ML estimates for real and hypothetical materials (not first-principles results).

ML-DFT (r2SCAN) predicts that MgZn3Pb2F16 (I-42m) has a cohesive energy E$_{c}$ including the spin-orbit interaction of 3.5 eV atom⁻¹.
ML-DFT (r2SCAN) gives La5Bi4Se (Immm) an imaginary part of the interband dielectric function at 1 eV of 2.3.